Rough figures, taken from calculations and perturbed at random

1. MgO (magnesium oxide) in No. 225, migration of the C_O–V_O pair, rock-salt, q=0, unpaired electrons: 2: approximate r2SCAN (remark: If the spin changes on the way, to 0 unpaired electrons, the barrier in r2SCAN could be as low as 3.45 eV; If the spin changes on the way, to 0 unpaired electrons, the barrier in HSE06 could be as low as 3.22 eV) Em (3D) 3.98 eV
2. GeO₂ (germanium dioxide) in No. 152, interstitial silicon diffusion, α-quartz, q=+4: approximate r2SCAN (remark: The lowest form's or the saddle's largest moves, in the smaller cell and then in HSE06, add up to over 0.8 Å, so HSE06's value is less sure) migration energy along [0 0 1] 0.68 eV
3. sinoite (disilicon dinitride oxide), carbon incorporated on the nitrogen sublattice paired with a nitrogen vacancy: approximate HSE06 (remark: C_N–v_N can rearrange into a lower defect) E(3+/2+) - E_VBM 0.28 eV
4. HfO2 in Pca21, As migration by the interstitial mechanism, polar orthorhombic, charge -1: approximate HSE06 migration energy along [1 0 0] 0.79 eV
5. zinc-blende gallium arsenide in No. 216, arsenic on the gallium site paired with copper incorporated on the gallium sublattice: approximate HSE06 (remark: at or just beyond a band edge in HSE06) E(-/2-) - E_VBM 1.66 eV
6. 2H-tungsten disulfide, sulfur vacancy paired with a hydrogen interstitial defect: approximate HSE06 binding energy for (V_S-Hᵢ) (q = +1) from V_S (q = 0) + Hᵢ (q = +1) (energy cost of separating the pair) 1.67 eV
7. alpha-quartz silica in No. 154, carbon incorporated on the silicon sublattice paired with carbon incorporated on the silicon sublattice: approximate HSE06 (remark: C_Si–C_Si(0) may not be converged) binding energy for neutral pair from neutral constituents (energy cost of separating the pair) -0.44 eV
8. diamond cubic Si in Fd-3m, Au on Si's site next to S on Si's site: approximate HSE06 binding energy for neutral pair from neutral constituents (energy cost of separating the pair) 2.04 eV
9. BN (boron nitride) in No. 216, migration of the Al_B–V_B pair, zinc-blende, q=-3: approximate r2SCAN Em (3D) 3.4 eV
10. zincite (zinc oxide), gallium incorporated on the zinc sublattice paired with gallium incorporated on the zinc sublattice: approximate HSE06 binding energy for (Ga_Zn-Ga_Zn) (q = +2) from Ga_Zn (q = +1) + Ga_Zn (q = +1) (energy cost of separating the pair) -0.17 eV
11. baddeleyite (zirconia), chlorine incorporated on the oxygen sublattice paired with an oxygen vacancy: approximate HSE06 E(2+/+) - E_VBM 3.79 eV
12. SnO₂ (tin dioxide) in No. 136, migration of the Ge_Sn–V_Sn pair, rutile, q=-4: approximate r2SCAN (remark: r2SCAN's barrier changed by -0.31 eV from the smaller supercell to the larger, so it may not be converged in the cell's size) Em (3D) 2.61 eV